Au(001) on Li3PO4(110) (lithiophosphate structure) | ML-r²SCAN+rVV10 | equilibrium interface separation d_eq: 2.40 Å